Machine-learning estimates for known or invented materials (not simulated directly):

At the ML-DFT (r2SCAN) level, Hf₂Ni₂Rh₄As in P3m1, #156 shows a speed of sound (longitudinal) of 4.92 km s⁻¹.

At the ML-r2SCAN+rVV10 level, Th₂Ti₄FeSb₂ in Pnma, #62 shows a speed of sound (longitudinal) of 4.42 km s⁻¹.

At the ML-DFT (r2SCAN) level, B₂C₁₈O₄F₁₂ in C2/c, #15 shows a speed of sound (longitudinal) of 3.58 km s⁻¹.

According to ML-DFT (r2SCAN), InCo₃As₄ in R3, #146 has a speed of sound (longitudinal) of 5.18 km s⁻¹.

At the ML-r2SCAN+U level, La₄Ti₉Si₄O₃₀ in C2/m, #12 shows a speed of sound (longitudinal) of 7.44 km s⁻¹.

According to ML-DFT (r2SCAN), Pd3Te4 in P-3m1 has a speed of sound (longitudinal) of 3.47 km s⁻¹.

According to ML-DFT (r2SCAN), PrMg₅Fe in Cmcm, #63 has a speed of sound (longitudinal) of 4.79 km s⁻¹.

At the ML-DFT (r2SCAN) level, Yb4ZnAg3 in Pm-3m shows a speed of sound (longitudinal) of 2.98 km s⁻¹.

At the ML-r2SCAN+rVV10 level, C₁₆H₂₀Ce₂I₂₀S₂ in P1̄, #2 shows a speed of sound (longitudinal) of 2.07 km s⁻¹.

According to ML-DFT (r2SCAN), MnPt₆Cu in P4/mmm, #123 has a speed of sound (longitudinal) of 4.38 km s⁻¹.

At the ML-DFT (r2SCAN) level, LaYMn₂Cr₂B₂ in I4̄m2, #119 shows a speed of sound (longitudinal) of 4.98 km s⁻¹.

At the ML-r2SCAN+rVV10 level, Sr₃Bi₂Te₆ in R3̄m, #166 shows a speed of sound (longitudinal) of 3.08 km s⁻¹.

According to ML-DFT (r2SCAN), YAu2Zn in Fm-3m has a speed of sound (longitudinal) of 3.14 km s⁻¹.

At the ML-DFT (r2SCAN) level, La₄Sb₂Ir₅Pt₅ in Cm, #8 shows a speed of sound (longitudinal) of 4.01 km s⁻¹.

According to ML-DFT (r2SCAN), LaCo₂Si₂ in Im3̄m, #229 has a speed of sound (longitudinal) of 5.63 km s⁻¹.

According to ML-DFT (r2SCAN), Ti₄W₃ in R3̄m, #166 has a speed of sound (longitudinal) of 4.86 km s⁻¹.